tetragonal InSb2Se (space group #123) was studied in ML-GGA-PBEsol, where its formation energy equals -0.15 eV/atom. Sr2Li2Ge7O17 (space group P21) was studied in ML-r2SCAN+rVV10, where its mean lattice thermal conductivity with one isotope of each element at 300 K by the Boltzmann equation in r2SCAN equals 1.38 W/(m K). Within ML-HSE06 + spin-orbit coupling, In0.6875Ga0.3125P/In0.5Al0.5P on GaAs(001) (remark: this method failed a lab check) is found to have a hole barrier from the first layer into the second of 0.35 eV. the W2B/F-terminated diamond(110) metal-semiconductor junction was studied in ML-r2SCAN with HSE06 band edges (remark: this method failed a lab check), where its electron barrier equals 1.09 eV. Within ML-r²SCAN, the (40-3) surface of monoclinic PbN2Br2 (space group #12) is found to have an ionization energy of 6.64 eV. The (100) surface of LaScMg4 (space group F-43m) was studied in ML-r²SCAN, where its surface energy equals 0.95 J/m2. Within ML-r2SCAN on a learned potential's paths, barium diffusion via vacancies in orthorhombic BaHf2O5 (space group #62) (ion charge: 2, path: the easiest) is found to have a migration barrier of 1.68 eV. a-Ti0.53Si0.37Al0.1O1.394N0.371 was studied in ML-r²SCAN (remark: a learned potential made the glass), where its formation energy equals -2.53 eV/atom. A dilute Au solute in hexagonal titanium (space group #194) was studied in ML-r²SCAN, where its heat of solution from its element equals -0.86 eV. amorphous Pt50Ni28La22 oxide was studied in ML-r²SCAN (remark: a learned potential made the glass), where its static dielectric constant equals 16.1. Within ML-r2SCAN+U and HSE06, monoclinic Cs2UBr4F2 (space group #12) is found to have an electronic permittivity of 2.78. tetragonal ScW2Si2 (space group #127) was studied in ML-r²SCAN, where its predicted band gap equals 0.00 eV. Within ML-r2SCAN+U, monoclinic silver hexafluoroantimonate (space group #12) is found to have a mean electron effective mass of 0.61 m_e. Within ML-r²SCAN, Sr2ZnO3 (space group Imm2) is found to have a mean electron effective mass of 0.38 m_e. tetragonal Ba3Sm2O5Te (space group #123) was studied in ML-r²SCAN, where its static dielectric constant equals 26.5. tetragonal BiNi2MoO8 (space group #113) was studied in ML-r²SCAN, where its plasma frequency equals 0.98 eV. The (311) surface of orthorhombic Hf3Ag8Cu (space group #51) was studied in ML-r²SCAN, where its surface energy equals 1.39 J/m2. Within an ML model of a dielectric-dependent hybrid + spin-orbit coupling, the interface of LaInO3 with LaY0.5Al0.5O3 on a (001) SrTiO3 substrate (remark: this method failed a lab check) is found to have a hole barrier from the first layer into the second of 0.39 eV. Within ML-r²SCAN, trigonal SrZnBe2(BO3)2F2 (space group #147) is found to have a shear modulus of 67 GPa. The (102) surface of orthorhombic Sr7Sb3N2 (space group #47) was studied in ML-GGA-PBEsol, where its work function equals 2.74 eV. Within ML-HSE, a-Si9Sb43Te48 (at.%) (remark: a learned potential made the glass) is found to have a predicted gap without tail states of 1.28 eV. tetragonal La2Ni4Ge3Sb (space group #99) was studied in ML-r²SCAN, where its bulk modulus equals 107 GPa. Within ML-HSE, monoclinic CsTlPbAu3F18 (space group #12) is found to have a predicted band gap of 2.07 eV. Within ML-r2SCAN with HSE06 band edges, the Pd2B/Cd2SeTe(001) metal-semiconductor junction (remark: this method failed a lab check) is found to have an electron barrier of 0.12 eV. The Fe_Sn defect in orthorhombic CaSnS3 (space group #62) was studied in ML-HSE (remark: further charges may be stable), where its transition level above valence band (0/-1) equals 0.43 eV. The Vac_W^0 defect in rhombohedral V2W2O11 (space group #166) (W-rich) was studied in ML-r²SCAN, where its formation energy equals 12.64 eV. The (110) surface of orthorhombic TaNi3 (space group #63) was studied in ML-r²SCAN, where its surface energy equals 2.73 J/m2. the YSi2(10-11) (P6/mmm)/ZrO2(001) (P4_2/nmc) interface was studied in ML-r2SCAN+rVV10 with HSE06 band edges (remark: this method failed a lab check), where its electron barrier equals 0.99 eV. Within ML-r²SCAN, Sc in the Mo matrix (T = 850 K) is found to have a free energy of segregation to grain boundaries of -0.48 eV. a-Si0.92Ca0.08O0.078N1.228 was studied in ML-r²SCAN (remark: a learned potential made the glass), where its static dielectric constant equals 9.1. Within ML-r2SCAN+rVV10, amorphous Ti73La22Zr5 oxide (remark: a learned potential made the glass) is found to have a formation energy of -3.48 eV/atom. Cd(0001) on a scheelite-type SrMoO4(112) substrate was studied in ML-r2SCAN+rVV10 with HSE06 band edges, where its electron barrier equals 0.90 eV.